Estimated by a model fitted to DFT

Formula, Symmetry, Case, Theory, Remark, Result
monoclinic ZrO2, P21/c, La on Zr's site next to interstitial Na, ML-estimated HSE, -, E_bind (energy cost of separating the pair) for (La_{Zr}–Na_{i})^{+2} from La_{Zr}^{+1} + Na_{i}^{+1} 0.13 eV
diamond cubic elemental silicon, Fd-3m, vacancy–hydrogen complex (v_{Si}–H_{Si}), estimated HSE, shallow levels aren't counted, (−1/−2) double acceptor level below the conduction band 0.11 eV
β-Ga2O3, C2/m, C on O's site next to interstitial Na, estimated HSE, -, E_bind (energy cost of separating the pair) for Fermi energy at the conduction band edge 1.07 eV
tungstenite (tungsten disulphide), P63/mmc, rhenium–sodium complex (Re_{W}–Na_{W}), ML-predicted HSE, -, E_bind (energy cost of separating the pair) for (Na_{W}–Re_{W})^{-1} from Na_{W}^{-2} + Re_{W}^{+1} 1.26 eV
4H-carborundum, -, sodium–vacancy complex (Na_{i}–v_{C}), ML-estimated HSE, shallow levels aren't counted, (+1/0) donor level above the valence band 1.9 eV
bixbyite indium sesquioxide, -, fluorine–cadmium complex (F_{O}–Cd_{In}), surrogate HSE, shallow levels aren't counted, (+1/0) donor level above the valence band 0.4 eV
monoclinic hafnium dioxide, -, lithium–iron complex (Li_{i}–Fe_{i}), ML-predicted HSE, -, E_bind (energy cost of separating the pair) for (Fe_{i}–Li_{i})^{-1} from Fe_{i}^{0} + Li_{i}^{-1} 0.67 eV
corundum (aluminium oxide), -, cobalt–germanium complex (Co_{i}–Ge_{Al}), ML-predicted HSE, -, E_bind (energy cost of separating the pair) for (Ge_{Al}–Co_{i})^{-3} from Ge_{Al}^{-2} + Co_{i}^{-1} 1.27 eV
fluorite calcium difluoride, -, carbon–arsenic complex (C_{Ca}–As_{Ca}), ML-HSE, -, E_bind (energy cost of separating the pair) for neutral defects 2.3 eV
wurtzite aluminium nitride, -, potassium–boron complex (K_{Al}–B_{Al}), ML-predicted HSE, -, E_bind (energy cost of separating the pair) for (B_{Al}–K_{Al})^{0} from B_{Al}^{0} + K_{Al}^{0} 1.27 eV
hafnium zirconate (HfZrO4), Pc, "lithium–iron complex (Li_{i}–Fe_{Zr}), an ordered alloy", ML-predicted HSE, -, E_bind (energy cost of separating the pair) for (Fe_{Zr}–Li_{i})^{+1} from Fe_{Zr}^{0} + Li_{i}^{+1} 0.37 eV
α-gallium(III) nitride, -, tellurium–tantalum complex (Te_{N}–Ta_{Ga}), surrogate HSE, shallow levels aren't counted, (+3/+2) triple donor level above the valence band 1.84 eV
c-boron nitride, -, indium–fluorine complex (In_{B}–F_{N}), estimated HSE, -, E_bind (energy cost of separating the pair) for (F_{N}–In_{B})^{-2} from F_{N}^{-2} + In_{B}^{0} 3.02 eV
B4 zinc(II) oxide, -, copper–beryllium complex (Cu_{Zn}–Be_{Zn}), surrogate HSE, shallow levels aren't counted, (+1/0) donor level above the valence band 0.2 eV
CuAu-I ordered InGaAs2, -, "cadmium–calcium complex (Cd_{In}–Ca_{Ga}), an ordered alloy", ML-predicted HSE, shallow levels aren't counted, acceptor ionization energy (0/−1) 0.08 eV
La2O3, P-3m1, "Nb migration by the vacancy mechanism, hexagonal, on La's site, paired with a vacancy of La, charge -1", ML-estimated r²SCAN, -, migration barrier 2.07 eV
cubic Y2O3, Ia-3, Zn on Y's site next to interstitial Cu, ML-predicted HSE, -, E_bind (energy cost of separating the pair) for (Zn_{Y}–Cu_{i})^{+1} from Zn_{Y}^{-1} + Cu_{i}^{+2} 1.52 eV
wurtzite beryllia, -, tellurium–silicon complex (Te_{O}–Si_{O}), estimated HSE, -, E_bind (energy cost of separating the pair) for Fermi energy at the conduction band edge -0.08 eV
beta-Si3N4, P63/m, As on N's site next to Te on N's site, surrogate HSE, shallow levels aren't counted, (+1/−1) transition level above the valence band 4.5 eV
anatase (TiO2), -, K on Ti's site next to Nb on Ti's site, surrogate HSE, -, E_bind (energy cost of separating the pair) for (K_{Ti}–Nb_{Ti})^{+2} from K_{Ti}^{+1} + Nb_{Ti}^{+1} 0.02 eV
bulk 2H-tungsten(IV) selenide, -, "interstitial hafnium (Hf_{i}) diffusion, q=0", surrogate r²SCAN, -, migration barrier 1.65 eV
rock-salt magnesia, -, "interstitial boron (B_{i}) diffusion, q=+1", surrogate HSE, -, migration barrier 2.15 eV
zinc-blende SiGe, -, "nickel–vacancy complex (Ni_{i}–v_{Si}), an ordered alloy", surrogate HSE, shallow levels aren't counted, (−1/−2) double acceptor level above the valence band 0.69 eV
zinc-blende gallium(III) arsenide, -, "interstitial tantalum (Ta_{i}) diffusion, q=0", ML-HSE, -, migration barrier 1.68 eV